Estimates, from a fitted model

# ML-estimated bulk modulus [GPa]; ML-estimated average atomic volume [Å³ per atom]
Sr2TlBr5 | 20 33.5
NbZnDyO6 | 150 12.17
BeTe3Br14 | 9 34.7
Na3NdSb2 [P-3m1] | 33 28.2
Ca4O | 31 31.1
CdAsTe3 | 33 30.0
Ti3Mo5 | 200 15.90
RbCdZn2F7 | 66 14.10
Al0.98Zn0.02 | 76 16.76
Pb2WO4 | 39 16.71
SrBiF5 | 58 14.55
Ag0.59Te0.41 | 49 24.5
Ni2Pt3C0.9N0.1 | 250 12.34
TiGeO4 [I41/a] | 230 9.76
ScPOs | 210 15.12
NH4V4O6I | 72 11.39
Sn3P4 | 47 22.5
Er4GeC4 | 120 16.08
Ni0.76Pd0.24 | 180 11.94
GeCl2 (germanium dichloride) | 19 26.0
CeTe1.665Se0.185 | 59 30.5
LiSc0.99Cr0.01SiO4 | 130 10.65
NaCa2Au4F17 | 26 14.90
NdBr2 | 22 32.3
TaZrInC | 170 16.46
As4Ge3 | 47 22.9
Zr0.1Ti0.9NiAs | 150 14.02
LiCa4BN4 | 80 14.63
KTiSi2N6 | 90 13.16
Rb6NaCr2GaTe8 | 17 37.5
Ag4SnTe4 | 30 28.7
Lu3InO6 | 160 13.69